Estimated by a model fitted to DFT

* SiC in F-43m, Sn migration by the vacancy mechanism, 3C, on Si's site, paired with a vacancy of Si, charge 0: estimated HSE06 hybrid DFT migration barrier 6.08 eV
* MgO in Fm-3m, germanium on the magnesium site complexed with a magnesium monovacancy (GeMg–VMg): ML-HSE06 hybrid DFT (remark: shallow levels aren't counted) donor ionization energy (0/+) 6.09 eV